Within ML-r²SCAN+rVV10 with HSE06 band edges, monoclinic SrGa4O7(100) grown on tetragonal tin monoxide (001) is found to have a hole barrier from SrGa4O7 into SnO of -2.85 eV.
The (100) surface of CdBe2S3 in Cmc21 was studied in ML-r2SCAN, where its surface energy γ equals 0.49 J/m2.
Within ML-r2SCAN, CaLa3Zn2 in P4/mmm is found to have a bulk elastic modulus of 32.2 GPa.
the potassium tantalate/silver niobate heterojunction on PrScO3(001) was studied in an ML model of a dielectric-dependent hybrid with spin–orbit coupling (remark: this method failed a lab check), where its hole barrier from KTaO3 into AgNbO3 equals -0.80 eV.